# Neural-network predictions for materials that may not exist

Y2WO6 (P212121), F on O's site / ML-r2SCAN with HSE06 band edges (remark: further charges may be stable) / (+1/0) thermodynamic transition level above the valence band edge 4.01 eV
orthorhombic Ta11Mg13 (Cmmm, orthorhombic) / ML-DFT (r2SCAN) / Drude plasma frequency 3.18 eV
CaTaO2N (Pna21) / ML-DD-r2SCANH with spin-orbit coupling / predicted band gap 3.12 eV
trigonal Sm2O2(CN2) (P-3m1, trigonal), O vacancy hopping, ion charge: -2, path: the easiest / ML-HSE06 on a learned potential's paths / migration barrier 0.59 eV
Hf in Pt at 500 K / ML-DFT (r2SCAN) / free energy of grain boundary segregation -0.07 eV
triclinic ordered Cs0.5Na0.5Ba4AuO6(22-1) slab (P1, triclinic) / ML-DFT (r2SCAN) / surface energy 0.61 J m⁻²
orthorhombic PtGeO(010) slab (Pca21, orthorhombic) / ML-r2SCAN+rVV10 / ionization energy 6.05 eV
hexagonal ScTl3 (P63/mmc, hexagonal) / ML-PBEsol with spin–orbit coupling / resistivity ρ at 300 K 32.5 μΩ cm
TbMg3Zr2Pd3 (I4/mmm) / ML-DFT (r2SCAN) / formation enthalpy -0.52 eV atom⁻¹
orthorhombic YIrGe (Pnma, orthorhombic) / ML-DFT (r2SCAN) (remark: without LO-TO splitting) / top zone-centre optical mode 232 1/cm
F2O5 (P21/c), (001) surface / ML-DFT (r2SCAN) / ionization energy 8.50 eV
In0.3125Ga0.6875As0.3125Sb0.6875/Hg0.625Cd0.375S0.8125Te0.1875 heterostructure, (110) orientation, at the in-plane lattice constant of CdTe / ML-HSE06 with spin–orbit coupling (remark: this method failed a lab check) / barrier height for holes going from In0.3125Ga0.6875As0.3125Sb0.6875 to Hg0.625Cd0.375S0.8125Te0.1875 0.72 eV
a-Al2O3 on Si3Ge / ML-r2SCAN with hybrid band edges (remark: a learned potential made the glass; this method failed a lab check) / conduction band discontinuity (Al2O3 minus Si3Ge) 1.88 eV
Im-3m Mo(100) on Pca21 Bi2MoO6(110) / ML-r2SCAN+rVV10 (remark: this method failed a lab check) / interfacial work of separation 2.41 J m⁻²
In0.3125Al0.6875As0.25P0.75/InAlP (In content 50%) heterostructure, (001) orientation, at the in-plane lattice constant of Al0.4375Ga0.5625P / ML-HSE06 with spin–orbit coupling (remark: this method failed a lab check) / barrier height for holes going from In0.3125Al0.6875As0.25P0.75 to In0.5Al0.5P 0.08 eV
orthorhombic Nb3PdC (Cmcm, orthorhombic) / ML-DFT (r2SCAN) / formation enthalpy -0.41 eV atom⁻¹